Compound, Symmetry, Functional, Estimated E_gap [eV]
Mn5Bi, Cmmm, ML-r2SCAN, 0.00